ML estimates for materials that may not exist (not simulated directly):

We ran ML-r2SCAN+rVV10 on VSnTlS$_{5}$ in P1, #1 and found that its formation energy from the elements is -0.65 eV/atom.

We ran ML-HSE06 on TiCaSO$_{6}$ in C2, #5 and found that its estimated bandgap is 4.40 eV.

We ran ML-r2SCAN+rVV10 with HSE06 band edges on substitutional Cu on the Mg site in ordered MgSnAs$_{1.5}$P$_{0.5}$ in C2, #5 (remark: further charges may be stable) and found that its transition level ε(-1/0) measured from the VBM is 0.38 eV.

When AlYH$_{6}$ in R$\bar{3}$m, #166 is calculated with ML-r2SCAN+rVV10, the estimated bandgap is 2.46 eV.

We ran ML-r2SCAN+U and HSE06 on WSrF$_{6}$ in P$\bar{1}$, #2 and found that its ε$_{inf}$ is 2.32.

When MgGeN$_{2}$(100) with an Ag$_{2}$O(110) overlayer is calculated with ML-r2SCAN+rVV10 with HSE06 band edges, the valence band offset ΔE$_{v}$ (positive if lower in MgGeN$_{2}$) is 0.45 eV.

When Sc2Zr3C2O4 in P4mm is calculated with ML-r2SCAN, the intrinsic resistivity at 300 K is 23.9 uOhm cm.

When the (100) surface of Li4Zn3NiGe4Rh4 in F-43m is calculated with ML-r2SCAN, the work function is 3.70 eV.

When Cd$_{2}$BeSe$_{3}$ (010) in Imm2, #44 is calculated with an ML model of the study of adsorption in HSE06+D4 (starting from r2SCAN+rVV10's structures), the adsorption energy of sulfur from HSE06 with the D4 dispersion correction is 0.69 eV.

We ran ML-r2SCAN on the a-HfO$_{2}$–crystalline MoTaRh$_{2}$ interface (remark: a learned potential made the glass) and found that its unrelaxed interfacial separation energy per unit area is 2.89 J m⁻².

We ran ML-r2SCAN+rVV10 with HSE06 band edges on Pnma Sb2S3(100) on Fm-3m KH(100), fit 3 and found that its valence band offset ΔE$_{v}$ (positive if lower in KH) is -0.41 eV.

When KGe$_{2}$I$_{4}$Br (010) in P2$_{1}$/c, #14 is calculated with ML-r2SCAN, the ionisation energy is 6.05 eV.